Machine-learning estimates, not calculations

When a hexagonal Pd2Ge(11-21)/trigonal Ag2F(01-11) stack is calculated with ML-r2SCAN+rVV10, the work of separation is 1.7 J/m2.